Estimates, from a fitted model

Columns: ML-estimated energy gap [eV]; ML-estimated formation enthalpy [eV/atom]; ML-estimated compression modulus [GPa]
Sn0.9Ge0.1Se 0.84 -0.43 34.4
Ti3Tl3C3S14 1.55 -0.62 23.7
Ba0.3Sr0.7O 4.87 -2.99 86
CsErZnS3 3.33 -1.78 32.8
Na1.6Tl0.4SnSe6As2 1.52 -0.48 23.1
Cs1.94Rb0.06ReCl6 2.27 -1.60 13.5
Ca0.6SeGe0.4 1.76 -1.39 44.7
Sn0.98Ti0.02O2 3.86 -2.01 211
Na2Mg2Te3O9 4.19 -1.85 45.0
Hg7.5As4Cl4.8Pb1.2 1.58 -0.44 33.7
Cs2Ag0.9Na0.1BiI2Br4 2.18 -1.19 21.1
Ba3P2S7 3.69 -1.58 35.0
Ba3P3Cl0.5Br0.5O10 6.76 -3.07 64
Eu2Cd2Se2O3 1.73 -2.11 85
HfInGaO5 (P2/m) 4.16 -2.71 167
Cd0.2Zn0.8As2 1.04 -0.20 54
MnH7Te3NO6 2.35 -0.89 27.9
Li2HfTeS6 2.01 -1.05 36.5
Yb2MgTe4 1.33 -1.35 40.9
Na6PS5Br 3.32 -1.25 26.2
Cs2TiS3O12 (Cc, No. 9) 3.38 -2.06 28.3
Ni0.94Hg0.06O 3.36 -1.20 187
LiGaTeS 2.90 -0.95 40.8
DyCrO2 0.93 -2.81 137